Machine-learned estimates follow: all values approximate what the named method would give, and none is a calculation or measurement. Some random noise has been added.

Note that the estimated HSE06 binding energy (separated minus paired, all defects neutral) for Nb at an interstitial site as a nearest neighbour of the F-on-O substitution in HfSiO4 is -0.3 eV.
If you need the interstitial-to-cluster binding energy for silicon containing the Zr_i defect attached to the vacancy-centred Bi2V cluster (remark: all defects neutral), estimated HSE06 gives 2.2 eV.
If you need the relaxed work of separation (impurity left on the energetically preferred surface) for the Au(111)/Sr-ended SrHfO3(101) (orthorhombic perovskite structure) boundary decorated with an amount of B equivalent to 1/3 ML (remark: not checked against measurements), estimated r2SCAN gives about 1.60 J/m².
This section concerns the nearest-neighbour configuration of a single La atom replacing Ge and Hf on a host lattice site in Ge, whose neutral binding energy (referenced to the two isolated neutral defects, positive if pairing is favoured) in estimated HSE06 is 2.3 eV.
At the estimated HSE06 level, the interstitial-to-cluster binding energy for a single N interstitial attached to a vacancy whose nearest neighbours include one As in Ge (Fd-3m) (remark: all defects neutral) is 3.0 eV.
Question: For Ir(001) on IrO2(110) (rutile structure) with S at a dose of 8.8e14 cm^-2 trapped beneath the film (remark: this method has passed no lab check, and failed one on pairs that react), what is the work of separation (relaxed separated slabs minus the joined interface, per unit area, with the impurity on its preferred side) in estimated r2SCAN+rVV10? Answer: about 0.89 J/m².
With estimated HSE06, the pair binding energy for the Si_O substitutional defect adjacent to Cr occupying one Ga site in Ga2O3 (remark: all defects neutral) is -0.40 eV.
Within estimated HSE06, the defect binding energy (pair and separate parts all uncharged, positive means bound) for a defect pair in wurtzite GaN with one Au atom in an interstitial position next to substitutional O on the N site comes to 2.1 eV.
For the 1NN complex of the Cr interstitial with the Zr_Si substitutional defect in Si (remark: all defects neutral), the estimated HSE06 pairwise binding energy is 1.19 eV.
We consider a vacancy whose nearest neighbours include one In in Si after capturing the Mo interstitial, for which the estimated HSE06 incremental binding energy (separate cluster and interstitial minus the combined complex, all neutral) is 2.0 eV.
The value we adopt for the estimated HSE06 pair binding energy (neutral charge states, negative if unbound) of cuprite Cu2O containing an interstitial C atom and interstitial Li as nearest neighbours is about 2.17 eV.
